Surrogate-model predictions

## rhombohedral LaAlO3(01-12)/orthorhombic Sb2S3(100) stack
surrogate r2SCAN+rVV10 results
work of separation: 0.56 J m⁻²

## B2 TiRe(100)/hexagonal CaAgAs(10-10) stack
surrogate r2SCAN+rVV10 results
remark: this method failed a lab check: work of separation
work of separation: 3 J m⁻²